Estimated by a model fitted to DFT

With estimated DFT-HSE06, we obtain for migration of the Br interstitial in monoclinic HfO2 (space group P21/c) (charge state +3) a migration barrier of 2.5 eV. Calculations on vacancy-mediated Si diffusion on the O sublattice in corundum Al2O3 (space group R-3c) (charge state -2) with ML-estimated DFT-r2SCAN yield a migration barrier of 4.97 eV. With ML-estimated DFT-HSE06, we obtain for B migration by the interstitial mechanism in InGaAs2 (space group P-4m2) (ordered zinc-blende, charge +3) a migration barrier of 1.28 eV. Calculations on migration of the Pt interstitial in tetragonal ZrO2 (space group P42/nmc) (charge state 0) with ML-predicted DFT-HSE06 yield a migration barrier of 1.51 eV. With surrogate DFT-HSE06, we obtain for vacancy-mediated Sr diffusion on the Y sublattice in bixbyite Y2O3 (space group Ia-3) (charge state -4) a migration barrier of 2.75 eV. Calculations on vacancy-mediated As diffusion on the C sublattice in 3C-SiC (space group F-43m) (charge state +2) with ML-DFT-r2SCAN yield a migration barrier of 5.39 eV. With ML-estimated DFT-r2SCAN, we obtain for migration of the Hf interstitial in diamond-cubic Ge (space group Fd-3m) (charge state +2) a migration barrier of 1.53 eV. Calculations on migration of the Ru interstitial in hexagonal BN (space group P63/mmc) (charge state +2) with ML-estimated DFT-r2SCAN yield a migration barrier of 0.62 eV. Calculations on vacancy-mediated Ru diffusion on the Ni sublattice in fcc Ni (space group Fm-3m) with surrogate DFT-r2SCAN yield a migration barrier of 1.42 eV. Calculations on migration of the Br interstitial in cuprite Cu2O (space group Pn-3m) (charge state -1) with ML-predicted DFT-HSE06 yield a migration barrier of 0.23 eV. With ML-estimated DFT-r2SCAN, we obtain for vacancy-mediated S diffusion on the Te sublattice in zinc-blende CdTe (space group F-43m) (charge state +2) a migration barrier of 1.12 eV. With estimated DFT-HSE06, we obtain for migration of the Fe interstitial in bulk 2H-WSe2 (space group P63/mmc) (charge state 0) a migration barrier of 1.04 eV. With ML-predicted DFT-r2SCAN, we obtain for Au migration by the interstitial mechanism in TiO2 (space group I41/amd) (anatase, charge -1) a migration barrier of 1.03 eV. With ML-estimated DFT-r2SCAN, we obtain for Ni migration by the interstitial mechanism in SiGe (space group F-43m) (ordered zinc-blende, charge +1) a migration barrier of 0.33 eV. With ML-estimated DFT-HSE06, we obtain for migration of the Mn interstitial in zinc-blende GaSb (space group F-43m) (charge state +1) a migration barrier of 0.41 eV. Calculations on Ge migration by the vacancy mechanism in ZnSe (space group F-43m) (zinc-blende, on Zn's site, paired with a vacancy of Zn, charge 0) with ML-predicted DFT-HSE06 yield a migration barrier of 1.81 eV. Calculations on migration of the Sn interstitial in garnet Y3Al5O12 (space group Ia-3d) (charge state +4) with surrogate DFT-r2SCAN yield a migration barrier of 1.63 eV.